ML-DFT (r2SCAN) gives Rb4Zr5O12(10-10) surface [No. 164] an ionization potential of 4.60 eV.
ML-r²SCAN+rVV10, from the Fermi surface gives La2BiSe [R-3m] a mean plasma frequency of 3.53 eV.
ML-DFT (r2SCAN) gives NaCu3Zr2O6 [P63/mcm] a mean electron mass of 1.20 electron masses.
ML-r²SCAN+rVV10 gives the silica(110) [I-42d]/NaHoS2(0001) interface (remark: this method failed a lab check) a work of separation of 0.86 J/m².